Machine-learning estimates (not first-principles results).

crystal  functional  ΔG$_{seg}$ at grain boundaries [eV]
Be in the Cu matrix (T = 700 K)  ML-DFT (r2SCAN)  -0.40
Os in the Mo matrix (T = 600 K)  ML-DFT (r2SCAN)  -0.90
H in Ta at 700 K  ML-DFT (r2SCAN)  -0.60
Te in the Ta matrix (T = 550 K)  ML-DFT (r2SCAN)  -0.96